compound, symmetry, case, functional, remark, result
Fm-3m Na2O(110) on P4mm BaTiO3(100), -, -, ML-r2SCAN+rVV10 with HSE06 band edges, -, band offset VBM(Na2O) − VBM(BaTiO3) 0.04 eV
KCuPdS5, P21/m, "(100) surface, from the bulk band edges", ML-HSE, -, ionization potential (IP) 4.97 eV
Cmce Ba5Sb4(001) on F-43m LiAlGe(110), -, -, ML-r2SCAN+rVV10, this method failed a lab check, separation work 0.77 J/m²
AlSi6, Pmma, (101) surface, an ML model of the study of adsorption in HSE06+D4 (starting from r2SCAN's structures), -, HSE06+D4 adsorption energy of hydrogen -0.91 eV
Cd2MgTe3, #9, antisite Te on the Mg sublattice (Te(Mg)), ML-r2SCAN+rVV10 with HSE06 band edges, further charges may be stable, (+1/0) defect level above the top of the valence band 0.64 eV
CaZr4C4, #12, (101) face, ML-r²SCAN, -, surface energy per unit area 1.46 J/m²
V2AlC(0001) [P6_3/mmc]/KBr(110) [Fm-3m], -, -, ML-r2SCAN+rVV10 with HSE06 band edges, this method failed a lab check, Ec − EF at the interface 0.76 eV
BaYCuSe3, #11, -, ML-HSE, -, estimated bandgap 1.48 eV
PrRhRu4, #51, (001) face, ML-r2SCAN+rVV10, -, workfunction 2.96 eV
TaZnMg, #38, (113) face, ML-r²SCAN, -, surface energy per unit area 1.73 J/m²
film of Cu2SnTe3(101) [Imm2] on KAs(001) [P2_12_12_1], -, -, ML-r2SCAN+rVV10, this method failed a lab check, separation work 0.61 J/m²
"Hf-Si-Ti-O-N glass (cation ratio Hf:Si:Ti = 69:24:7, N/(N+O) = 0.5)", -, -, ML-r2SCAN+rVV10, a learned potential made the glass, density 8.14 g/cm³
Ba2ZnNiF8, #160, -, ML-r²SCAN, -, estimated bandgap 3.66 eV
SnSiTe3, C2/m, -, ML-r2SCAN+rVV10, -, hole effective mass 0.51 m₀
Mn5Fe3NiRh9, #157, -, ML-r²SCAN, -, E_form -0.31 eV per atom
Si7Sn3O20, #65, -, ML-HSE, -, electronic dielectric constant 3.28
KAg2SbBr6, #146, -, ML-r2SCAN+rVV10, -, estimated bandgap 2.40 eV
MgNbZn6, #225, -, ML-r²SCAN, -, E_form -0.09 eV per atom
Zr2CSe, #160, (11-20) face, ML-RPBE, -, CO adsorption energy (RPBE) -1.73 eV
SrMg2O3, #71, -, ML-r²SCAN, -, optical dielectric constant calculated with r2SCAN 3.26
Cr4AuNC2, #187, -, ML-r²SCAN, -, estimated bandgap 0.00 eV
Cs2Sc2HfS6, #12, -, ML-r2SCAN+rVV10, without LO-TO splitting, maximum zone-center phonon frequency (no LO-TO splitting) 346 cm⁻¹
Ra2CeO4, #55, temperature: 300, ML-r²SCAN, -, "isotope-pure κph at T = 300 K, averaged over directions (BTE, r2SCAN) 3.5 W m⁻¹ K⁻¹"
film of GaSe(0001) [P-6m2] on Rb2SnCl6(111) [Fm-3m], -, -, ML-r2SCAN+rVV10, this method failed a lab check, separation work 0.21 J/m²
Ba4TiCo4P3O16, #15, -, ML-r2SCAN+U and HSE06, -, static εr 12.0
TaAu, P4/mmm, "Ta and Au on each other's sites, charge: 0", ML-r²SCAN, -, antisite pair formation energy (nearby sites) 1.50 eV
Sr2ScSnO6, #225, -, ML-r²SCAN, -, bulk modulus B 148 GPa
NaPuW2O8, #82, T = 300 K, ML-r²SCAN, -, kL (no isotope scattering) 2.20 W m⁻¹ K⁻¹
Sc3Sn, #221, -, ML-r²SCAN, -, shear modulus G 45.6 GPa
Ag2Se, #224, -, ML-HSE, -, estimated bandgap 1.85 eV
"film of YPt3(100) [Pm-3m] on GaAs(111)A [F-43m], lattice match 3", -, -, ML-r2SCAN+rVV10, this method failed a lab check, separation work 2.92 J/m²
N dissolved in Cu at 600 K, -, -, ML-r²SCAN, -, ΔG_seg at grain boundaries -0.61 eV